Estimates, from a fitted model

# ML-estimated Debye temperature [kelvin]; ML-estimated polycrystalline bulk modulus [gigapascals]; ML-estimated formation enthalpy [eV/at.]; ML-estimated maximum zone-centre phonon frequency [cm⁻¹]; ML-estimated thermal conductivity [W/(m K)]
HfIr: 233 213 -0.98 135 41.5
intermetallic ScFePd: 306 128 -0.55 266 16.2
intermetallic LiIr₂ [P6₃/mmc, hexagonal]: 277 197 -0.11 329 22.1
F₂: 157 4.01 -0.22 1108 2.33
CoSi₃Mo₄: 487 239 -0.45 456 11.3
intermetallic LiLa₃MgBi₁₀: 148 49.4 -0.58 208 7.4
SrZnAsF: 323 62 -2.05 290 2.32
intermetallic HfTaTi: 174 117 -0.04 236 15.9
Ta0.66Hf0.34: 187 146 -0.05 180 18.5
CeGeCu₂: 259 86 -0.49 229 11.7
LiCuPO₄ [Pnma, orthorhombic]: 529 76 -2.14 1158 3.44
intermetallic HoAlAu₂: 177 115 -0.81 222 21.1
RbYO₂ (rubidium yttrium oxide): 400 86 -3.03 472 4.14
Fe1.3Rh0.7: 369 174 -0.12 258 57
ScAsSe₂: 225 37.5 -1.22 296 2.32
intermetallic RhSn₃: 257 102 -0.36 209 11.0